Compound & Space group & Case & Method & Remark & E(+1/0) - E$_{VBM}$ [eV] \\
\hline
CsTeCN & Pnma, No. 62 & point defect $\mathrm{Vac_{C}}$ & ML-DD-RSH-CAM & further charges may be stable & 1.16 \\
RbCu2VS4 & Ama2 & Sr on Rb's site & ML-r2SCAN with HSE06 band edges & further charges may be stable & 1.43 \\